Ba2SrCu9O12 [P-1] by ML-r²SCAN+rVV10 => predicted band gap 0.6 eV
nickel monoaluminide (110)/lithium phosphate (110) (lithiophosphate type) interface by ML-r²SCAN+rVV10 with HSE06 band edges => electron barrier 4.5 eV
a-Si₀.₆₅Ta₀.₃₅O₂.₁₇₅ by ML-DFT (r2SCAN) (remark: a learned potential made the glass) => formation energy -2.9 eV/atom
Ra₂Fe₃O₅ [#65] by ML-r²SCAN+U => shear modulus 48 GPa
Ba₂Nb₂Zn₃TeRu₆ [#8] by ML-DFT (r2SCAN) => formation energy -0.2 eV per atom
crystalline VN on amorphous HfO2 by ML-DFT (r2SCAN) (remark: a learned potential made the glass) => unrelaxed work of separation 1.8 J/m²
Zr₃RuRh₂ [#123] by ML-DFT (r2SCAN) => plasma frequency 5.3 eV
Ga4SbAs3 [P-43m] by ML-r²SCAN and r²SCAN+rVV10 => electronic permittivity 13
gallium arsenide (001)–Hf₅Ge₃ interface by ML-DFT (r2SCAN) => interface energy 0.3 J/m²
LaLuTa₃AsO₁₀ [#141] by ML-hybrid DFT (HSE06) => electronic permittivity 5.2
Si0.375Ge0.625/Si0.4375Ge0.5625 on Si0.5Ge0.5(001) by ML-HSE06+SOC (remark: this method failed a lab check) => hole barrier from the first layer into the second 0.1 eV
TlSr₂USe₅ [#71] by ML-r²SCAN+rVV10 => predicted band gap 0.8 eV